1L MoSSe (Se side down) in contact with Cd(0001); ML-r2SCAN+rVV10; energy per unit area to separate the interface into unrelaxed slabs 0.46 J m⁻²
1L WSSe (S side down) in contact with Sb(0001); ML-r2SCAN+rVV10; energy per unit area to separate the interface into unrelaxed slabs 0.25 J m⁻²
LaAlO<sub>3</sub>/Ca<sub>0.5</sub>Pb<sub>0.5</sub>Sn<sub>0.5</sub>Ti<sub>0.5</sub>O<sub>3</sub> heterojunction, (001) orientation, at the in-plane lattice constant of LaGaO<sub>3</sub>; an ML model of a dielectric-dependent hybrid + spin-orbit coupling (remark: this method failed a lab check); VBO (LaAlO<sub>3</sub> relative to Ca<sub>0.5</sub>Pb<sub>0.5</sub>Sn<sub>0.5</sub>Ti<sub>0.5</sub>O<sub>3</sub>) -1.14 eV
Ru<sub>3</sub>Ti–a-Al<sub>2</sub>O<sub>3</sub> interface, interfacial oxygen 4.5 nm⁻²; ML-r2SCAN (remark: a learned potential made the glass); work per unit area to separate the interface without relaxation 2.54 J m⁻²
amorphous Si-Y-Al-O (cation ratio Si:Y:Al = 37:32:31); ML-HSE06 (remark: a learned potential made the glass); predicted electronic gap counting tail states 5.64 eV
Ba<sub>5</sub>CaVCl<sub>7</sub>F<sub>10</sub> [P2<sub>1</sub>/m, monoclinic]; ML-r2SCAN; high-frequency dielectric constant 3.16
Ni<sub>4</sub>Ta<sub>6</sub>Mo<sub>6</sub>Ag<sub>2</sub>C<sub>9</sub> (001) surface [C2/m, monoclinic]; an ML model of the study of adsorption in HSE06 (starting from r2SCAN's structures); energy of adsorption of CO from the Heyd–Scuseria–Ernzerhof (HSE06) functional -1.01 eV
TbCoGeH<sub>2</sub> [P6<sub>3</sub>/mmc, hexagonal]; ML-r2SCAN (remark: 4f levels left out); predicted E<sub>gap</sub> 0.00 eV
RhPd<sub>3</sub>SnF (rhodium palladium tin fluoride) [Pmn2<sub>1</sub>, orthorhombic], (210) face; ML-RPBE; RPBE ΔE<sub>ads</sub>(*H) -0.47 eV
amorphous Si<sub>20.2</sub>Al<sub>15.7</sub>La<sub>4.4</sub>O<sub>37.6</sub>N<sub>22.1</sub>; ML-r2SCAN (remark: a learned potential made the glass); predicted electronic gap counting tail states 3.20 eV
Rh4Si3P [Pm]; ML-r2SCAN, from the Fermi surface; average unscreened plasma frequency 3.44 eV
Cu<sub>5</sub>Ga<sub>3</sub> intermetallic [Cmcm, orthorhombic]; ML-r2SCAN; plasma frequency 7.05 eV
Ta<sub>5</sub>Ga<sub>3</sub>P<sub>2</sub>N<sub>5</sub> [P-3m1, trigonal]; ML-r2SCAN; E<sub>form</sub> -0.85 eV per atom
BeTe(110)/PbTe(100) heterointerface; ML-r2SCAN+rVV10 with HSE06 band edges; VBO (BeTe relative to PbTe) -0.30 eV
CaHfSiS<sub>5</sub> (312) surface [C2/c, monoclinic], from the bulk band edges; ML-HSE06; IP 7.03 eV
Sb<sub>2</sub>Te<sub>3</sub>(0001)/ZnCN<sub>2</sub>(110) heterointerface; ML-r2SCAN+rVV10 with HSE06 band edges; VBO (Sb<sub>2</sub>Te<sub>3</sub> relative to ZnCN<sub>2</sub>) 2.08 eV
SiC(110) [F-43m]/WSe<sub>2</sub>(0001) heterointerface; ML-r2SCAN+rVV10 with HSE06 band edges; VBO (SiC relative to WSe<sub>2</sub>) -1.26 eV
AuAlS<sub>2</sub> (gold aluminum sulfide) [P6<sub>3</sub>/mmc, hexagonal], temperature: 300 K; ML-r2SCAN+rVV10; lattice thermal conductivity without isotope scattering 18.8 W/(m K)
MgCd<sub>2</sub>Se<sub>2</sub>Te (100) surface [Cmc2<sub>1</sub>, orthorhombic]; ML-r2SCAN; IP 6.18 eV
NaLi<sub>2</sub>LaBi<sub>2</sub> intermetallic [P-3m1, trigonal], interstitial iron; an ML model of the study of a defect (r2SCAN+rVV10, against HSE06's band edges) (remark: further charges may be stable); defect formation energy at mid-gap under the most favorable growth conditions 2.24 eV
SrCaAuSbO<sub>6</sub> (-112) surface [P-1, triclinic]; ML-r2SCAN; IP 6.07 eV
CIF<sub>3</sub> [Cmce, orthorhombic]; ML-HSE06; predicted E<sub>gap</sub> 4.66 eV
CaSiP<sub>2</sub> [P4<sub>1</sub>2<sub>1</sub>2, tetragonal], neutral phosphorus vacancy, P-rich; ML-r2SCAN; energy of formation 2.30 eV
YTi<sub>2</sub>SiN<sub>2</sub>F<sub>9</sub> [P-1, triclinic]; ML-r2SCAN; electron effective mass m* 10.9 mₑ